HfSiO4/crystalline PtTiN2 interface | ML-r²SCAN (remark: a learned potential made the glass; this method failed a lab check) | EWF: 4.44 eV
ZnSr2AsSb in Imm2 | ML-HSE | ε∞: 9.5